Output of a DFT surrogate for real and hypothetical materials:

ML-r2SCAN+rVV10 gives Nb₂TaRbO₈ (Cmcm) a predicted band gap of 3.18 eV. ML-r2SCAN+rVV10 with HSE06 band edges gives tetragonal zirconia(100) covered by tetragonal magnesium hydride (110) a valence band lineup (MgH₂ measured from ZrO₂) of 1.29 eV. ML-r2SCAN+U+rVV10 and HSE06 gives CoBr3 (P312) an electronic dielectric constant of 5.44. ML-r2SCAN gives the (0 3 1) facet of InBe₈Mg₇S₁₆ (P2) a γ_surf of 0.64 J/m^2.